Q: What does an ML model of the study of a defect (r2SCAN, against HSE06's band edges, with one trapped carrier's self-interaction removed) give for a gallium atom occupying an antimony lattice site (Ga_{Sb}) in monoclinic As1 O6 Sb3 (Pc) (remark: further charges may be stable)?
A: The ΔHf of the defect at EF = E_VBM + Eg/2 in its most favorable growth limit is 1.4 eV.

Q: What does an ML model of the study of a defect (r2SCAN, against HSE06's band edges) give for Ni on Ga's site in SrGa2O4 (P21/c) (remark: further charges may be stable)?
A: The ΔHf of the defect at EF = E_VBM + Eg/2 in its most favorable growth limit is 1.0 eV.

Task: estimate the ML-r2SCAN+rVV10 with HSE06 band edges result for a fluorine atom occupying a sulfur lattice site (F_{S}) in tetragonal S3 Sb1 (P-42_1m) (in the growth that favours it most) (remark: further charges may be stable).
Answer: defect formation energy E^f for a mid-gap Fermi level 0.8 eV

Task: estimate the ML-r2SCAN with HSE06 band edges result for a nitrogen atom occupying an oxygen lattice site (N_{O}) in monoclinic O8 P2 Sn1 Sr1 (C2/c) (in the growth that favours it most) (remark: further charges may be stable).
Answer: defect formation energy E^f for a mid-gap Fermi level 2.5 eV